Sn4SCl6 in Cm by ML-r²SCAN and r²SCAN+rVV10 => static dielectric constant κ 29
ZnSc2GeO6 in P21/m by ML-r²SCAN+rVV10 => rigidity modulus 70 GPa
MnMg2O3 in C2/m by ML-r²SCAN+U => hole effective mass 6 m_0
Ta2SnO6 in P4 by ML-GW (G0W0 from r²SCAN) => predicted bandgap 3.8 eV
PbTcZr6O16 in F-43m, zirconium self-interstitial (Zr_i) by ML-HSE06 hybrid DFT (remark: further charges may be stable) => (1+/0) level relative to the valence band maximum 2.4 eV
monolayer MoS2 on Pt3Sn(111) by ML-r²SCAN+rVV10 with HSE06 band edges (remark: this method failed a lab check) => n-type barrier height 0.7 eV
junction between In0.3125Al0.3125Ga0.375N and InGaN (31.25% In), pseudomorphic on GaN(0001) by ML-HSE06 + SOC (remark: this method failed a lab check) => VBM of In0.3125Al0.3125Ga0.375N relative to In0.3125Ga0.6875N -0.2 eV
CaSrGe3 in Cmcm, (101) slab by ML-r2SCAN meta-GGA => surface energy σ 0.5 J/m²
RbNbO(SeO4)2 in Pnma by ML-r2SCAN meta-GGA => predicted bandgap 3.3 eV
Hf3Lu4Se3O9 in Cm by ML-HSE06 hybrid DFT => predicted bandgap 3.2 eV
GaCO5 in P1 by ML-r²SCAN+U+rVV10 (remark: without LO-TO splitting) => highest phonon wavenumber at q = 0 (without LO–TO splitting) 1645 1/cm
Be6Sb4Te5Se3S4 in C2/m by ML-r²SCAN and r²SCAN+rVV10 => static dielectric constant κ 26
C6H10INO2 in P21 by ML-r²SCAN+rVV10 => formation energy from the elements -0.3 eV per atom
ScB3O6 in P2/c by ML-HSE06 hybrid DFT => predicted bandgap 6.0 eV
Ag2Mg(TeO3)2 in C2/m by ML-r2SCAN meta-GGA => CBM effective mass 0.9 m_0
Ca12Pd2PtN6 in P21/c, (10-1) surface by ML-r2SCAN meta-GGA => surface energy σ 0.8 J/m²
TiPO4 in P3121 by ML-r2SCAN meta-GGA (remark: without LO-TO splitting) => highest phonon wavenumber at q = 0 (without LO–TO splitting) 1177 1/cm
Hg2Sb2MoAu in P-3m1, (01-11) slab by ML-r²SCAN+rVV10 => work function 4.5 eV
SiS2 in Ibam, fluorine on the sulfur site (F_S) by ML-HSE06 hybrid DFT (remark: further charges may be stable) => (1+/0) level relative to the valence band maximum 1.6 eV
amorphous Sn/Ga-doped Nb2O5 (9 cation % Sn and 9 cation % Ga) by ML-r2SCAN meta-GGA (remark: a learned potential made the glass) => low-frequency dielectric constant 21
Ga2Li3BTe6 in I-42d by ML-HSE06 hybrid DFT => predicted bandgap 2.2 eV
Sr4CePtO7 in P63/mmc, (10-10) surface, from the bulk band edges by ML-HSE06 hybrid DFT => ionization energy 3.7 eV
PtCoO2 (01−12)–Sr (001) interface by ML-r²SCAN+rVV10 (remark: this method failed a lab check) => W_sep 2.7 J/m²
Lu2O2(O2) in C2/m by ML-HSE06 hybrid DFT => high-frequency dielectric constant 3.7
V8NbTi3 in P3m1 by ML-r2SCAN meta-GGA => formation energy from the elements 0.0 eV per atom
Li10Hf2Ti3Se9S6 in C2/c, (100) surface by ML-r2SCAN meta-GGA => adsorption energy of CO calculated with the r²SCAN functional -0.5 eV
junction between InGaAs (12.5% In) and InGaAs (31.25% In), pseudomorphic on In0.375Al0.625As(001) by ML-HSE06 + SOC (remark: this method failed a lab check) => CBM of In0.3125Ga0.6875As relative to In0.125Ga0.875As -0.1 eV
BeS in P6422, (10-12) slab by ML-r²SCAN+rVV10 => ionization energy 6.6 eV
WHf3Ca3N8 in R-3m by ML-r2SCAN meta-GGA => rigidity modulus 127 GPa
Ti2BaO5 in C2 by ML-r2SCAN meta-GGA => average lattice thermal conductivity κL at 300 K without isotope scattering (Boltzmann transport equation, r2SCAN) 2.9 W/m-K
R-3m RbTbSe2(10-14) on P-3m1 CaO2H2(0001) by ML-r²SCAN+rVV10 with HSE06 band edges (remark: 4f levels left out) => VBM of RbTbSe2 relative to CaO2H2 2.5 eV
HfTl2O3 in P21/m by ML-r2SCAN meta-GGA => static dielectric constant κ 22